Calculated results with some random noise added

| Formula | Space group | System | Functional | Remark | +3/+2 thermodynamic level (from VBM) [eV] |
|---|---|---|---|---|---|
| InGaZnO4 | P2/m | Mg on Zn's site next to W on In's site, an ordered alloy | approximate HSE06 | Mg_Zn–W_In(+3) may not be converged | 2.14 |